# Estimates from a network trained on simulations for real and hypothetical materials (not first-principles results)

[ML-r²SCAN] Mg₄ZrRh₅ (space group P4/mmm): average elastic wave velocity vm = 3.25 km/s
[ML-r2SCAN+rVV10] LaBeZnAgSe4 (space group P-1): average elastic wave velocity vm = 2.30 km/s